glassy Ga30Sr65Se5; ML-r2SCAN+rVV10 (remark: a learned potential made the glass); elastic modulus (E): 23.0 GPa
cubic Pt (Fm-3m), Mn in dilute solid solution; ML-r2SCAN meta-GGA; heat of solution with respect to the pure elemental solute: -2.15 eV
rhombohedral MgBe6C2N2 (R-3m); ML-r2SCAN meta-GGA; formation energy: -0.68 eV per atom
a-SiO2/a-HfO2 (oxide layer: 75% Sn + 25% Tl); ML-r2SCAN meta-GGA (remark: a learned potential made the glass; this method failed a lab check; the HfO2 is largely crystalline); Vth change: -0.335 V
Pn-3m Ag2O(100) on F-43m SiGe(110); ML-r2SCAN+rVV10 with HSE06 band edges; valence band step from the substrate to the film: -0.97 eV
tetragonal Rh7SnGe2P2 (I4/mmm); ML-r2SCAN meta-GGA; ωp: 4.01 eV
glassy Ti29S47Se24; ML-r2SCAN+rVV10 (remark: a learned potential made the glass); formation energy per atom (E_form): -1.08 eV per atom
WNi4/ZnO(000-1) interface; ML-r2SCAN with HSE06 band edges (remark: this method failed a lab check); Schottky barrier Φn: 0.12 eV